Estimates, from a fitted model

ML-estimated thermal conductivity [W/(m K)]:
Sr2ZnSi0.55Ge1.45O7: 1.99
Ti0.9Mo0.1C: 29.2
Zn0.15Cd0.85Te: 2.34
SbMoN4: 8.5
Re4SiSb2: 7.5
Nb0.25Ta0.75As1.58Se0.39: 6.0
Rb0.03Na0.97Br: 2.11
BaGeTe3: 0.58
RhZrO: 12.0
Fe0.33Ga1.67O3 (R-3c, rhombohedral): 7.2
Mg3BeSiP4: 3.88
BaPb2O3 (Cmmm, orthorhombic): 1.67
Cd0.28Mn0.72Te: 1.92
TmCrSb: 3.18
Cs3AsSe3: 0.52
TiO3: 4.91
TlNaTe1.25Se0.75: 0.501
NaAlS2: 3.18
KGa2In9Te9: 0.53
GaSiTe3: 1.06
Nd3Ga4.25Al0.75O12: 3.69
Cu2DyScO4: 4.07
Rb2NaI3: 0.88
Co2Si3H9C3F13: 1.78